{"formula": "LaMgB₃O₇", "sg": "Cmme", "xc": "ML-r2SCAN+U and HSE06", "total IR intensity [km/mol]": 11412}